Surrogate-model predictions

Calculations on the MAX-phase V<sub>2</sub>GaC(0001)/α-CdP<sub>2</sub>(110) interface with ML-estimated r²SCAN+rVV10 (remark: this method failed a lab check: work of separation) yield an ideal work of separation (W<sub>sep</sub>) of 3.5 J m⁻². With ML-estimated r²SCAN+rVV10, we obtain for Pm-3m TbZn(111) on P4/mmm NbRu(110) an ideal work of separation (W<sub>sep</sub>) of 3.5 J m⁻². Calculations on the hexagonal Hf<sub>3</sub>Al<sub>3</sub>C<sub>5</sub>(0001)/orthorhombic Ta<sub>3</sub>N<sub>5</sub>(110) interface with ML-estimated r²SCAN+rVV10 (remark: this method failed a lab check: work of separation) yield an ideal work of separation (W<sub>sep</sub>) of 2.5 J m⁻². Calculations on the monoclinic TaSe<sub>3</sub>(001)/fluorite-type PrH<sub>2</sub>(111) interface with ML-estimated r²SCAN+rVV10 yield an ideal work of separation (W<sub>sep</sub>) of 1.5 J m⁻². Calculations on the tetragonal TiAl<sub>3</sub>(101)/β-TeO<sub>3</sub>(11-20) interface with ML-estimated r²SCAN+rVV10 (remark: this method failed a lab check: work of separation) yield an ideal work of separation (W<sub>sep</sub>) of 6.1 J m⁻². With ML-estimated r²SCAN+rVV10, we obtain for the γ-AgI(100)/tetragonal Cu<sub>2</sub>CdSnS<sub>4</sub>(001) interface an ideal work of separation (W<sub>sep</sub>) of 0.4 J m⁻². Calculations on Ce(111) on Li2O(110) (antifluorite structure) with ML-estimated r²SCAN+rVV10 (remark: this method failed a lab check: a work of adhesion's change between two substrates) yield a separation work of 1.4 J m⁻². With ML-estimated r²SCAN+rVV10, we obtain for the trigonal Ni<sub>2</sub>In<sub>3</sub>(10-10)/α-Ti<sub>3</sub>SiC<sub>2</sub>(0001) interface an ideal work of separation (W<sub>sep</sub>) of 3.8 J m⁻². Calculations on Fm-3m PtIn2(111) on Pm-3n Nb3Sn(111) with ML-estimated r²SCAN+rVV10 yield an ideal work of separation (W<sub>sep</sub>) of 2.8 J m⁻². With ML-estimated r²SCAN+rVV10, we obtain for La(001) on Zr-ended SrZrO3(101) (orthorhombic perovskite structure) (remark: this method failed a lab check: a work of adhesion's change between two substrates) a separation work of 1.7 J m⁻². Calculations on the orthorhombic Nb<sub>2</sub>B<sub>3</sub>(010)/hexagonal Cr<sub>2</sub>AlC(0001) interface with ML-estimated r²SCAN+rVV10 yield an ideal work of separation (W<sub>sep</sub>) of 4.7 J m⁻². Calculations on the CuPd(110)/rhombohedral trifluoride-structured AlF<sub>3</sub>(01−12) interface with ML-estimated r²SCAN+rVV10 (remark: this method failed a lab check: a work of adhesion's change between two substrates) yield a separation work of 0.4 J m⁻².